Machine-learning estimates, not calculations

formula, method, remark, work of separation [J/m²]
cubic NbN(100) on a Pd4S(001) substrate, ML-predicted r2SCAN+rVV10, -, 2.8
TiC(100) on a ZrSiS(001) substrate, ML-predicted r2SCAN+rVV10, -, 0.5
rock salt-type VC(001) covered by La(001), ML-predicted r2SCAN+rVV10, "this method has passed no lab check, and failed one on pairs that react", 2.3
Sn(101) on a Ti3Al(10-10) substrate, ML-predicted r2SCAN+rVV10, -, 2.9